{"formula": "MoRh3", "sg": "Pm-3m", "case": "(111) surface", "xc": "ML-RPBE", "E_ads(O) from RPBE [eV]": -0.43}
{"formula": "melt-quenched amorphous In38.4La5.8B3.8O12N40", "xc": "ML-r2SCAN+rVV10", "remark": "a learned potential made the glass", "modulus of elasticity [GPa]": 90}
{"formula": "Sr3AuZn3Ge2", "sg": "P-62m, No. 189", "xc": "ML-r2SCAN meta-GGA", "shear modulus μ [GPa]": 28.1}
{"formula": "ordered AgYSe0.5S1.5", "sg": "P2_1/c, No. 14", "xc": "ML-r2SCAN and r2SCAN+rVV10", "ε(0)": 16.1}
{"formula": "melt-quenched amorphous Te21.3Si12O66.7", "xc": "ML-r2SCAN+rVV10", "remark": "a learned potential made the glass", "density ρ [g cm⁻³]": 4.57}
{"formula": "BaEr2Hf2Ta2O13", "sg": "Fd-3m, No. 227", "case": "temperature: 300", "xc": "ML-r2SCAN meta-GGA", "isotopically pure average lattice thermal conductivity at 300 K (r2SCAN, BTE) [W m⁻¹ K⁻¹]": 2.12}
{"formula": "SnSbTeSe2", "sg": "P2_1/m, No. 11", "xc": "ML-r2SCAN+rVV10", "predicted band gap [eV]": 0.00}
{"formula": "Y2O3", "sg": "C2/m, No. 12", "case": "(20-1) slab", "xc": "ML-r2SCAN meta-GGA", "valence band maximum below the vacuum level [eV]": 6.49}
{"formula": "InGaAs (In content 50%)/InAlAs (In content 68.75%) on a (001) In0.0625Al0.9375As substrate", "xc": "ML-HSE06 + SOC", "remark": "this method failed a lab check", "CBO (In0.6875Al0.3125As − In0.5Ga0.5As) [eV]": 0.22}
{"formula": "BaY2Be6Co2Te6W", "sg": "P4mm, No. 99", "xc": "ML-r2SCAN meta-GGA", "predicted band gap [eV]": 0.00}
{"formula": "CaBeSe2", "sg": "Pna21", "case": "(010) surface", "xc": "ML-r2SCAN meta-GGA", "H adsorption energy (r2SCAN) [eV]": 1.44}
{"formula": "W2Cr3Fe", "sg": "R-3m, No. 166", "case": "(0001) slab", "xc": "ML-r2SCAN meta-GGA", "workfunction [eV]": 4.27}
{"formula": "crystalline VWN2 on amorphous HfO2", "xc": "ML-r2SCAN meta-GGA", "remark": "a learned potential made the glass", "work of separation W_sep without relaxation [J/m²]": 2.26}
{"formula": "BaTl2Se4", "sg": "I-4, No. 82", "case": "neutral Se monovacancy (V_Se), μ_Se at the Se-rich limit", "xc": "ML-r2SCAN+rVV10", "energy of formation [eV]": 1.20}
{"formula": "tetragonal MnF2 (100) covered by hexagonal Cr2AlC (0001)", "xc": "ML-r2SCAN+rVV10 with HSE06 band edges", "remark": "this method failed a lab check", "Schottky barrier Φn [eV]": 2.46}
{"formula": "La3YMg2Sc6Zn6", "sg": "Cm", "xc": "ML-r2SCAN meta-GGA", "predicted band gap [eV]": 0.00}
{"formula": "pavonite (AgBi3S5)", "xc": "ML-r2SCAN+rVV10", "me* [m_0]": 0.32}
{"formula": "GeTeSe4", "sg": "P21/c", "case": "Ge and Se on each other's sites, charge: 0", "xc": "ML-r2SCAN+rVV10", "formation energy of a close antisite pair [eV]": 2.08}
{"formula": "melt-quenched amorphous Hf23.2Si6.3K5.9Al3.9O46.8N14", "xc": "ML-r2SCAN+rVV10", "remark": "a learned potential made the glass", "ΔEf [eV per atom]": -2.94}
{"formula": "Ca4GeTe5", "sg": "R-3m, No. 166", "case": "T/K = 300", "xc": "ML-r2SCAN+rVV10", "isotopically pure lattice thermal conductivity [W m⁻¹ K⁻¹]": 1.52}
{"formula": "Cu2Ni(AsO4)2", "sg": "P-1", "case": "(11-1) surface", "xc": "ML-r2SCAN+U", "surface energy γ [J/m²]": 0.68}
{"formula": "Ca3Sr2Au2", "sg": "C2/m, No. 12", "xc": "ML-r2SCAN meta-GGA", "compression modulus [GPa]": 25.3}
{"formula": "melt-quenched amorphous Si15.1Ta12.9Y8.8O37.9N25.3", "xc": "an ML model of a learned potential", "density ρ [g cm⁻³]": 5.55}
{"formula": "CsNdSe2", "sg": "R-3m, No. 166", "case": "(10-14) slab", "xc": "ML-r2SCAN+rVV10", "remark": "4f levels left out", "valence band maximum below the vacuum level [eV]": 4.55}